# Machine-learning estimates (not calculations)

Y2PtCu3Ge4 (space group P-4m2) by ML-r2SCAN meta-GGA (remark: probably metallic, and in good metals electrons carry most of the heat) → minimum lattice thermal conductivity 0.715 W/m·K
B5F3O7Ra (space group #36) by ML-r2SCAN meta-GGA → minimum lattice thermal conductivity 1.00 W/m·K